Every entry in this file is a machine-learned estimate of what the listed functional would return, not a calculated or measured result. Some random noise has been added.

At the estimated HSE06 level, the cumulative binding energy for a single Bi3NV defect in silicon (remark: all defects neutral) is 7.7 eV.
Note on the Cd-on-In substitution with the Pt_i defect as its nearest neighbour in crystalline InGaZnO4, with Ga and Zn ordered in rows: complex binding energy (sum of the two neutral formation energies minus that of the neutral pair) with estimated HSE06 is about 3.1 eV.
Estimated r2SCAN puts the interfacial work of separation (both surfaces relaxed, impurity retained by the one that binds it more strongly) for the Au(111)/SrF2(111) (fluorite structure) stack with a sheet density of 1.1e15 H atoms per cm² between the layers (remark: not checked against measurements) at 0.1 J/m².
Method: estimated HSE06; property: interstitial-to-cluster binding energy; structure: the complex formed when the Al_i defect joins the vacancy-dopant cluster SeV in Ge (Fd-3m) (remark: all defects neutral); value: about 5.1 eV.
What does estimated r2SCAN+rVV10 give for the interfacial work of separation of the Mo(110)/rock salt-type KCl(001) stack with 4.6 atoms of Cl per square nanometre between the layers (remark: this method failed a lab check: a work of adhesion's change between two substrates)? 0.27 J/m2.
Note that the estimated r2SCAN relaxed separation energy per unit area for W(110) deposited over an amount of Cl equivalent to 3/4 ML on TiN(110) (rock salt structure) (remark: not checked against measurements) is 1.8 J/m².
